Machine-learning estimates, not calculations

* anatase titanium(IV) oxide, Zn_Ti-Br_O pair: ML-predicted HSE06 binding energy Eb (> 0 is attractive) for Br_O[3+] + Zn_Ti[0] → (Br_O–Zn_Ti)[3+] 1.11 eV
* cubic diindium trioxide, Vac_O-Li_In pair: ML-HSE06 binding energy Eb (> 0 is attractive) for Li_In[2-] + Vac_O[2+] → (Li_In–Vac_O)[0] 2.26 eV